Surrogate-model predictions (not first-principles results).

Crystal  Space group  Case  Functional  Remark  Result
B10H18O4  P-1  -  ML-r2SCAN+rVV10  -  bulk modulus B_0 10.4 GPa
Rh(001)/Y2SiO5(−111)  -  -  ML-r2SCAN+rVV10  this method failed a lab check  work of separation 1.44 J/m²
orthorhombic Ti2GeSe3O12  Pnnm, No. 58  -  ML-r2SCAN+rVV10  -  estimated E_g 2.89 eV
tetragonal MgHgCa2Se4  I-42m, No. 121  -  ML-r²SCAN  -  r2SCAN electronic dielectric constant 5.04
Au  -  dilute Ru impurity  ML-r²SCAN  -  enthalpy of solution from the pure element 1.41 eV
Sb32Se61S7 glass  -  -  ML-r2SCAN+rVV10  a learned potential made the glass  formation energy per atom -0.12 eV atom⁻¹
P63/mmc NbSe2(0001) on F-43m AlP(100)  -  -  ML-r2SCAN+rVV10 with HSE06 band edges  this method failed a lab check  n-type SBH 1.37 eV
Si68N8O24 glass (ρ = 2.298 g/cm³)  -  -  ML-r2SCAN+rVV10  a learned potential made the glass  modulus of elasticity 110 GPa
monoclinic Na3B3O4(OH)4  Cc, No. 9  -  ML-r2SCAN and PBEsol+U  -  static dielectric constant 6.28
tetragonal La2Y4Sc6Ga12Ni  P4/nbm, No. 125  -  ML-r²SCAN  -  formation energy from the elements -0.65 eV atom⁻¹
Ga17Ge9Te74 glass  -  -  ML-r2SCAN+rVV10  a learned potential made the glass  formation energy per atom -0.07 eV atom⁻¹
monoclinic BaSr4Te5  C2/m, No. 12  -  ML-r2SCAN+rVV10  -  hole eff. mass 0.68 m0